A fitted model's guesses (not simulated directly):

| Compound | Symmetry | Case | Functional | Remark | Result |
|---|---|---|---|---|---|
| SrAgAs (strontium silver arsenide) | P-62m, #189 | - | ML-HSE06 with spin-orbit coupling | - | estimated band gap 0.04 eV |
| Sc₆Zn₃SiPd₉Pt₄ | Pm, #6 | - | ML-r2SCAN | - | G-modulus 46.7 GPa |
| Mg₈Ir₂Au intermetallic | P-42₁m, #113 | - | ML-r2SCAN | - | mean linear CTE at 300 K 13.5 10⁻⁶/K |
| AuSn₄ (001) [Ccce] grown on YOF (0001) [R-3m] | - | - | ML-r²SCAN+rVV10 | this method failed a lab check | work of separation (WoS) 0.30 J m⁻² |
| CdS (11-20) [P6₃mc]/RbDyO₂ (10-14) [R-3m] interface | - | - | ML-r²SCAN+rVV10 with HSE06 band edges | 4f levels left out | VBM of CdS relative to RbDyO₂ -0.04 eV |
| Ag4Se3 | Cmmm | - | ML-PBEsol | - | electron-phonon resistivity at 300 K 53 μΩ cm |
| TlPS₄ | I-4, #82 | - | ML-r2SCAN | - | electronic dielectric permittivity εel (r2SCAN meta-GGA) 6.14 |
| bilayer NaGa(OH)₄ | - | - | ML-r²SCAN+rVV10 | this method failed a lab check | reversible work of separation per unit interface area 0.480 J m⁻² |
| BaHf0.75Ti0.25O3/Ba0.5Sr0.5TiO3 on BaSn0.75Ge0.25O3(001) | - | - | an ML model of a dielectric-dependent hybrid + spin-orbit coupling | this method failed a lab check | VBM of BaHf₀.₇₅Ti₀.₂₅O₃ relative to Ba₀.₅Sr₀.₅TiO₃ -0.55 eV |
| Tl₆Zn₉Ga₂Se₁₄ (thallium zinc gallium selenide) | Cc, #9 | - | ML-r2SCAN | - | estimated band gap 1.47 eV |
| Ba5MnO4(OH)7F2 | P3m1 | - | ML-HSE06 | - | estimated band gap 3.03 eV |
| Sc₄IrGa₃ intermetallic | Pmm2, #25 | (001) surface plane | ML-r2SCAN | - | surface energy σ 1.04 J m⁻² |
| Sr₆NpGe₂Cl₉ | C2/m, #12 | - | ML-r²SCAN+rVV10 | - | G-modulus 13.6 GPa |
| RbB4CN3 | P63/mmc | neutral N vacancy, N-rich | ML-r2SCAN | - | defect formation enthalpy ΔHf 7.48 eV |
| Al6Mo5Au9 | P3 | Mo and Au on each other's sites, charge: 0 | ML-r2SCAN | - | site-exchange energy for two neighboring atoms 1.44 eV |
| VIr₃ (100) [Pm-3m]/AlSb (110) [F-43m] interface, fit 2 | - | - | ML-r²SCAN+rVV10 with HSE06 band edges | this method failed a lab check | n-SBH 0.90 eV |